Machine-learning estimates for possibly hypothetical materials.

AlC₂Hf₂Mn₇Ru (space group P4/mmm)
functional: ML-r2SCAN
transverse sound speed: 3.24 km/s

Ba₂BiInTe₅ (space group Cmc2₁)
functional: ML-r2SCAN+rVV10
transverse sound speed: 1.66 km/s

As₃Fe₂Zn₄ (space group Amm2)
functional: ML-r2SCAN
transverse sound speed: 2.38 km/s

PdSnYb (space group Pnma)
functional: ML-r2SCAN
transverse sound speed: 1.74 km/s

Ba₃Sr₆Zn (space group P3̄m1)
functional: ML-r2SCAN
transverse sound speed: 1.43 km/s

TaNb6Mo5 (space group Cmmm)
functional: ML-r2SCAN
transverse sound speed: 2.55 km/s

Ga₃PdPtRh (space group Fm3̄m)
functional: ML-r2SCAN
transverse sound speed: 1.41 km/s

Ga₃Zn₃Zr₂ (space group Pmmm)
functional: ML-r2SCAN
transverse sound speed: 3.23 km/s